Formula; Functional; Remark; Result
a-BYS3 deposited on 4H-SiC; ML-r2SCAN with hybrid band edges; "a learned potential made the glass; this method failed a lab check"; conduction band offset of BYS3 with respect to 4H-SiC 0.77 eV
amorphous Ho2Si2O7 on 4H-SiC; ML-r2SCAN with hybrid band edges; "a learned potential made the glass; this method failed a lab check; 4f levels left out"; conduction band offset of Ho2Si2O7 with respect to 4H-SiC 1.57 eV
a-P0.7Nd0.3O2.2 deposited on 4H-SiC; ML-r2SCAN with hybrid band edges; "a learned potential made the glass; this method failed a lab check; 4f levels left out"; conduction band offset of P0.7Nd0.3O2.2 with respect to 4H-SiC 3.71 eV
a-Al0.7Mg0.3O1.35 deposited on GaN; ML-r2SCAN with hybrid band edges; "a learned potential made the glass; this method failed a lab check"; conduction band offset of Al0.7Mg0.3O1.35 with respect to GaN 2.18 eV
a-Y2Ta2O9 deposited on Si; ML-r2SCAN with hybrid band edges; "a learned potential made the glass; this method failed a lab check"; conduction band offset of Y2Ta2O9 with respect to Si 1.09 eV
a-Si0.9Zr0.1O1.71N0.19 deposited on SiGe; ML-r2SCAN with hybrid band edges; "a learned potential made the glass; this method failed a lab check"; conduction band offset of Si0.9Zr0.1O1.71N0.19 with respect to SiGe 3.12 eV
a-La0.9Sr0.1O1.45 deposited on Ga2AsP; ML-r2SCAN with hybrid band edges; "a learned potential made the glass; this method failed a lab check"; conduction band offset of La0.9Sr0.1O1.45 with respect to Ga2AsP 1.42 eV
a-Y0.6Nd0.4O0.91N0.39 deposited on 1L-WS2; ML-r2SCAN with hybrid band edges; "a learned potential made the glass; this method failed a lab check; 4f levels left out"; conduction band offset of Y0.6Nd0.4O0.91N0.39 with respect to WS2 2.28 eV
a-La0.8Hf0.2O1.6 deposited on 1L-MoSe2; ML-r2SCAN with hybrid band edges; "a learned potential made the glass; this method failed a lab check"; conduction band offset of La0.8Hf0.2O1.6 with respect to MoSe2 3.32 eV
a-P0.5Zr0.5O1.37N0.59 deposited on 4H-SiC; ML-r2SCAN with hybrid band edges; "a learned potential made the glass; this method failed a lab check"; conduction band offset of P0.5Zr0.5O1.37N0.59 with respect to 4H-SiC 1.15 eV
a-Lu0.9Hf0.1O0.94P0.4 deposited on 4H-SiC; ML-r2SCAN with hybrid band edges; "a learned potential made the glass; this method failed a lab check"; conduction band offset of Lu0.9Hf0.1O0.94P0.4 with respect to 4H-SiC -0.10 eV
a-AlLuO3 deposited on 4H-SiC; ML-r2SCAN with hybrid band edges; "a learned potential made the glass; this method failed a lab check"; conduction band offset of AlLuO3 with respect to 4H-SiC 0.67 eV
a-Al0.5Si0.5O0.39N0.91 deposited on 1L-WS2; ML-r2SCAN with hybrid band edges; "a learned potential made the glass; this method failed a lab check"; conduction band offset of Al0.5Si0.5O0.39N0.91 with respect to WS2 1.56 eV
amorphous Sm0.7Zn0.3O1.35 on GaN; ML-r2SCAN with hybrid band edges; "a learned potential made the glass; this method failed a lab check; 4f levels left out"; conduction band offset of Sm0.7Zn0.3O1.35 with respect to GaN 0.79 eV
a-Ti0.6Sc0.4O1.31N0.33 deposited on Si3Ge; ML-r2SCAN with hybrid band edges; "a learned potential made the glass; this method failed a lab check"; conduction band offset of Ti0.6Sc0.4O1.31N0.33 with respect to Si3Ge 0.42 eV
amorphous Si0.9Ca0.1O1.9 on monolayer MoS2; ML-r2SCAN with hybrid band edges; "a learned potential made the glass; this method failed a lab check"; conduction band offset of Si0.9Ca0.1O1.9 with respect to MoS2 2.96 eV
amorphous Y0.8Al0.2O1.5 on InGaAs2; ML-r2SCAN with hybrid band edges; "a learned potential made the glass; this method failed a lab check"; conduction band offset of Y0.8Al0.2O1.5 with respect to InGaAs2 2.76 eV
a-Ca0.9Dy0.1O1.05 deposited on GaN; ML-r2SCAN with hybrid band edges; "a learned potential made the glass; this method failed a lab check; 4f levels left out"; conduction band offset of Ca0.9Dy0.1O1.05 with respect to GaN 1.02 eV
a-Al0.7Y0.3O0.91N0.39 deposited on InAs; ML-r2SCAN with hybrid band edges; "a learned potential made the glass; this method failed a lab check"; conduction band offset of Al0.7Y0.3O0.91N0.39 with respect to InAs 3.01 eV
a-PTaO5 deposited on GaN; ML-r2SCAN with hybrid band edges; "a learned potential made the glass; this method failed a lab check"; conduction band offset of PTaO5 with respect to GaN 2.06 eV
a-Ho0.9Ge0.1O1.55 deposited on Ge; ML-r2SCAN with hybrid band edges; "a learned potential made the glass; this method failed a lab check; 4f levels left out"; conduction band offset of Ho0.9Ge0.1O1.55 with respect to Ge 2.44 eV
a-B0.7Si0.3O1.65 deposited on 1L-WSe2; ML-r2SCAN with hybrid band edges; "a learned potential made the glass; this method failed a lab check"; conduction band offset of B0.7Si0.3O1.65 with respect to WSe2 2.78 eV
a-Ta0.8Nb0.2O1.52N0.65 deposited on GaN; ML-r2SCAN with hybrid band edges; "a learned potential made the glass; this method failed a lab check"; conduction band offset of Ta0.8Nb0.2O1.52N0.65 with respect to GaN 0.44 eV
a-Al0.5P0.5O1.45N0.36 deposited on 4H-SiC; ML-r2SCAN with hybrid band edges; "a learned potential made the glass; this method failed a lab check"; conduction band offset of Al0.5P0.5O1.45N0.36 with respect to 4H-SiC 2.45 eV
amorphous Ti0.8Al0.2O1.9 on Ge7Sn; ML-r2SCAN with hybrid band edges; "a learned potential made the glass; this method failed a lab check"; conduction band offset of Ti0.8Al0.2O1.9 with respect to Ge7Sn 1.60 eV
amorphous Y0.9Ta0.1O1.6 on InGaAs2; ML-r2SCAN with hybrid band edges; "a learned potential made the glass; this method failed a lab check"; conduction band offset of Y0.9Ta0.1O1.6 with respect to InGaAs2 2.67 eV
a-BaZnO3 deposited on 1L-WS2; ML-r2SCAN with hybrid band edges; "a learned potential made the glass; this method failed a lab check"; conduction band offset of BaZnO3 with respect to WS2 2.33 eV
a-Nb0.7Y0.3O2.2 deposited on 1L-MoS2; ML-r2SCAN with hybrid band edges; "a learned potential made the glass; this method failed a lab check"; conduction band offset of Nb0.7Y0.3O2.2 with respect to MoS2 1.02 eV
a-Hf0.8Al0.2O1.38N0.35 deposited on GaN; ML-r2SCAN with hybrid band edges; "a learned potential made the glass; this method failed a lab check"; conduction band offset of Hf0.8Al0.2O1.38N0.35 with respect to GaN 1.45 eV
a-Nd0.6B0.4O1.5 deposited on GaN; ML-r2SCAN with hybrid band edges; "a learned potential made the glass; this method failed a lab check; 4f levels left out"; conduction band offset of Nd0.6B0.4O1.5 with respect to GaN 2.27 eV
amorphous Y0.9Sc0.1O1.5 on GaN; ML-r2SCAN with hybrid band edges; "a learned potential made the glass; this method failed a lab check"; conduction band offset of Y0.9Sc0.1O1.5 with respect to GaN 1.38 eV
a-Nb0.9Zr0.1O2.45 deposited on GaSb; ML-r2SCAN with hybrid band edges; "a learned potential made the glass; this method failed a lab check"; conduction band offset of Nb0.9Zr0.1O2.45 with respect to GaSb 0.74 eV